A fitted model's guesses for real and hypothetical materials (not calculations):

1. LaZrTa3O11 (lanthanum zirconium tantalum oxide) (P6_322, no. 182): ML-r2SCAN meta-GGA hole effective mass 2.98 m_0
2. Sc2HfO5 (Pnma): ML-r2SCAN meta-GGA hole effective mass 2.05 m_0